These calculated values have been blurred a little, so none is exact.

Result for In in place of Al or Ga at the interface of AlAs on GaAs(001) (1.56×10¹⁴ per cm²), approximate r²SCAN level, impurity segregation energy (interface minus bulk GaAs): about -0.11 eV.
What does approximate r²SCAN give for the vacancy formation energy of migration of the In_Pt–V_Pt pair in fcc platinum? about 0.52 eV.
The approximate HSE06 number for the ΔEm ([0 1 0] direction) of Sn_i diffusion in ordered crystalline IGZO (charge state +2) (remark: r2SCAN's barrier changed by -0.48 eV from the smaller supercell to the larger, so it may not be converged in the cell's size; In r2SCAN a form with the displaced host atom further from the guest, or the host further rearranged, lies up to 0.3 eV below the lowest compact form) is 1.59 eV.
The value we adopt for the approximate HSE06 + SOC conduction band discontinuity ΔEc (positive if higher in InP) of the InxAl1−xAs (x = 0.5)/indium phosphide heterojunction on a (001) InP substrate is -0.31 eV.
